Surrogate-model predictions

At the ML-predicted HSE06 level, the (C_Hf + Cr_i) complex in HfO2 (space group No. 29) (remark: shallow levels aren't counted) shows a (4+/3+) level relative to the valence band maximum of 1.69 eV.
At the ML-HSE06 level, Sc on Al's site next to Ti on Al's site in α-Al2O3 (space group R-3c) (remark: shallow levels aren't counted) shows a (−/2−) level relative to the valence band maximum of 7.97 eV.